Co8CuNi4Bi3 in P1
functional: ML-r2SCAN
free-carrier plasma frequency: 3.4 eV